Estimates only: a machine-learned model predicted what each named method would give, and no value below is a calculation or measurement. Some random noise has been added.

The relaxed separation work (lower of the values for leaving the impurity on the film or on the substrate) for an interface holding H at a dose of 1.4e15 cm^-2 between Ag(111) and rutile-type GeO₂(101) (remark: not checked against measurements), according to surrogate DFT-r2SCAN, is about 0.5 J/m2.
Using surrogate r2SCAN+rVV10, we find that the work of adhesion (energy per area to part the interface into relaxed surfaces, leaving the impurity where the energy is lower) for Sn(100) on Pd₂Si(112̄1) with 12.2 atoms of C per square nanometre where the two meet (remark: this method has passed no lab check, and failed one on pairs that react) is about 1.17 J/m2.
Surrogate DFT-r2SCAN | Sb(0001) on Si-terminated W₅Si₃(110) with an amount of Cl equivalent to 1.12 ML trapped beneath the film (remark: not checked against measurements) | work of separation after relaxation | about 0.1 J/m2
Based on surrogate DFT-r2SCAN, the work of separation for Ga(010) deposited over Cl at an areal density of 7.0 nm^-2 on rutile-type TiO₂(110) (remark: not checked against measurements) is estimated at 0.5 J/m2.
The surrogate DFT-r2SCAN value of the relaxed work of separation (impurity left on the energetically preferred surface) for Co-terminated CoSi(111) covered first with F at 1/3 monolayer coverage and then with CoAl(110) (remark: not checked against measurements) is 0.9 J/m2.
Here the work of separation after relaxation for Ni(111)/ZrN(110) with an amount of C equivalent to 0.12 ML between film and substrate (remark: not checked against measurements) is given by surrogate DFT-r2SCAN as 3.4 J/m2.
Going by surrogate DFT-r2SCAN, the relaxed interfacial work of separation for the Pd(001)-on-SrMoO₃(110) interface carrying a sheet density of 1.2e15 O atoms per cm² (remark: not checked against measurements) should be 1.4 J/m2.
Method: surrogate DFT-r2SCAN; property: relaxed film-substrate work of separation; structure: the Ir(111)-on-Nb₂O₅(110) interface carrying 9.5 Mg atoms per square nanometre (remark: not checked against measurements); value: 2.1 J/m2.
For reference, the surrogate r2SCAN+rVV10 work of separation after relaxation for Cu(111) on HfSiO₄(101) with 0.44 ML of S where the two meet (remark: this method failed a lab check: a work of adhesion's change between two substrates) is 0.72 J/m2.
The relaxed work of adhesion for the CuAu(101)/WSi₂(101) interface after the addition of Al at an areal density of 10.2 nm^-2 (remark: not checked against measurements), according to surrogate DFT-r2SCAN, is 2.73 J/m2.
In this work, the film-substrate work of separation (including relaxation, with the impurity remaining on the surface where it is more stable) for the interface between Al₃Sc(111) and Zr-terminated ZrB₂(0001) containing Ti at 0.25 monolayer coverage (remark: this method has passed no lab check, and failed one on pairs that react) at the surrogate r2SCAN+rVV10 level is 3.18 J/m2.
Based on surrogate DFT-r2SCAN, the relaxed work of separation for Au(001) on B-terminated NbB₂(0001) with 9.0 atoms/nm² of O where the two meet (remark: not checked against measurements) is estimated at 0.14 J/m2.
In this work, the separation energy per unit area (after relaxation, impurity kept on the side that minimizes the energy) for Au(001)/NaF(001) with 1.2e15 Al atoms per square centimetre between film and substrate (remark: this method failed a lab check: a work of adhesion's change between two substrates) at the surrogate r2SCAN+rVV10 level is about 0.5 J/m2.
At the surrogate r2SCAN+rVV10 level, the impurity-modified work of separation for a layer of Bi(0001) on a substrate of ThO₂(111) with 2.00 ML of B sandwiched between them (remark: this method failed a lab check: a work of adhesion's change between two substrates) is 0.5 J/m2.
In the surrogate DFT-r2SCAN description of a film of Pb(111) on Zr-terminated Zr₂SnC(0001) with 1 ML of Cl at the interface (remark: not checked against measurements), the work of separation is about 0.08 J/m2.
Within the surrogate DFT-r2SCAN approximation, the work of separation for an overlayer of NiAl(110) on NbN(001) with Cl at a dose of 3.4e14 cm^-2 at the buried interface (remark: not checked against measurements) takes the value about 0.2 J/m2.
Density functional theory with surrogate DFT-r2SCAN puts the work of separation after relaxation for the interface between Ir(111) and CaWO₄(001) containing N impurities at 1.3e15 cm⁻² (remark: not checked against measurements) at 0.1 J/m2.
Our surrogate r2SCAN+rVV10 estimate of the work of separation after relaxation for the RuAl(110)/Hf-terminated SrHfO₃(101) boundary decorated with Cl impurities at 1.1e15 cm⁻² (remark: this method failed a lab check: a work of adhesion's change between two substrates) is 0.71 J/m2.
